Calculated results with some random noise added

monoclinic HfO2, complex of an O vacancy and In substituting for Hf (VO–InHf)
functional: approximate HSE06
complex binding energy (In_Hf^{-1} + V_O^{0} → (In_Hf–V_O)^{-1}, energy cost of separating the pair): 1.72 eV

wurtzite GaN, Mg substituting for Ga (MgGa)
functional: approximate HSE06
(0/-1) defect level below the bottom of the conduction band: 3.08 eV

InGaZnO4 (P2/m), complex of a Ga vacancy and N substituting for O (VGa–NO), ordered alloy phase
functional: approximate HSE06
remark: the host may rearrange around N_O–v_Ga(+4); N_O–v_Ga(+4) may not be converged; the host may rearrange around N_O–v_Ga(+2)
(+4/+2) defect level above the top of the valence band: 1.6 eV

hafnon (HfSiO4), complex of antisite Si on the Hf sublattice and La substituting for Hf (SiHf–LaHf)
functional: approximate HSE06
complex binding energy (La_Hf^{-1} + Si_Hf^{-1} → (La_Hf–Si_Hf)^{-2}, energy cost of separating the pair): 0.04 eV

alpha-quartz SiO2, complex of S substituting for O and C substituting for O (SO–CO)
functional: approximate HSE06
remark: C_O–S_O(-2) has rearranged away from the named sites
complex binding energy (C_O^{-2} + S_O^{0} → (C_O–S_O)^{-2}, energy cost of separating the pair): 1.07 eV

β-Ga2O3, complex of In substituting for Ga and Fe substituting for Ga (InGa–FeGa)
functional: approximate HSE06
complex binding energy (Fermi level in the middle of the gap, energy cost of separating the pair): -0.06 eV

m-ZrO2, complex of Cl substituting for O and C substituting for O (ClO–CO)
functional: approximate HSE06
remark: a level of C_O–Cl_O may be missing
complex binding energy (C_O^{-2} + Cl_O^{0} → (C_O–Cl_O)^{-2}, energy cost of separating the pair): 0.49 eV

α-Al2O3 (R-3c), complex of Ca substituting for Al and C substituting for Al (CaAl–CAl)
functional: approximate HSE06
remark: the host may rearrange around C_Al–Ca_Al(+2)
(+3/+2) defect level above the top of the valence band: -0.03 eV

beta-Si3N4 (P63/m), complex of Hf substituting for Si and Hf substituting for Si (HfSi–HfSi)
functional: approximate HSE06
complex binding energy (Fermi level at the valence band maximum, energy cost of separating the pair): 0.06 eV

CuAu-type InGaAs2, complex of a Ga vacancy and Sn substituting for In (VGa–SnIn), ordered alloy phase
functional: approximate HSE06
remark: Sn_In–v_Ga can rearrange into a lower defect; v_Ga can rearrange into a lower defect
complex binding energy (Sn_In^{+1} + V_Ga^{-3} → (Sn_In–V_Ga)^{-2}, energy cost of separating the pair): 0.76 eV

zincblende GaP, complex of Cd substituting for Ga and Cd substituting for Ga (CdGa–CdGa)
functional: approximate HSE06
complex binding energy (neutral pair from neutral constituents, energy cost of separating the pair): 0.41 eV

SnO (P4/nmm), N migration by the vacancy mechanism, tetragonal, on O's site, paired with a vacancy of O, charge -1
functional: approximate HSE06
remark: In r2SCAN, at the highest saddle, a mostly filled level lies 0.15 eV above the host's conduction edge, so with that method's gap the defect may not hold this charge there
migration energy in the (0 0 1) plane: 1.27 eV